ML-r2SCAN+rVV10 predicts that a-Si$_{0.51}$P$_{0.3}$B$_{0.14}$Al$_{0.05}$O$_{2.055}$ (remark: a learned potential made the glass) has a density of 2.28 g/cm^3.
ML-r2SCAN+rVV10 predicts that a-Ge$_{14}$Sb$_{12}$Se$_{74}$ (remark: a learned potential made the glass) has a density of 4.50 g/cm^3.
ML-r2SCAN+rVV10 predicts that a-Hf$_{0.66}$Mg$_{0.21}$Si$_{0.08}$Al$_{0.05}$O$_{1.765}$ (remark: a learned potential made the glass) has a density of 7.72 g/cm^3.
ML-r2SCAN+rVV10 predicts that amorphous Si47Mg31Bi22 oxide (remark: a learned potential made the glass) has a density of 4.34 g/cm^3.
ML-r2SCAN+rVV10 gives amorphous Ge26Te53S21 (remark: a learned potential made the glass) a density of 4.74 g/cm^3.
ML-r2SCAN+rVV10 gives a-In$_{0.37}$Te$_{0.36}$Si$_{0.21}$Hf$_{0.06}$O$_{1.815}$ (remark: a learned potential made the glass) a density of 5.53 g/cm^3.
ML-r2SCAN+rVV10 predicts that amorphous Sb89Ti11 oxide (remark: a learned potential made the glass) has a density of 5.52 g/cm^3.
ML-r2SCAN+rVV10 predicts that a-La$_{0.41}$Nb$_{0.34}$Ta$_{0.25}$O$_{2.09}$ (remark: a learned potential made the glass) has a density of 6.18 g/cm^3.
ML-r2SCAN+rVV10 predicts that amorphous Hf39Al36Ta25 oxide (remark: a learned potential made the glass) has a density of 7.27 g/cm^3.
ML-r2SCAN+rVV10 gives amorphous Al44Si24Ca17B15 oxide (remark: a learned potential made the glass) a density of 2.66 g/cm^3.
ML-r2SCAN+rVV10 predicts that amorphous Ti49Nb33La18 oxide (remark: a learned potential made the glass) has a density of 4.70 g/cm^3.
ML-r2SCAN+rVV10 predicts that amorphous Ta41Zr34Si25 oxide (remark: a learned potential made the glass) has a density of 5.63 g/cm^3.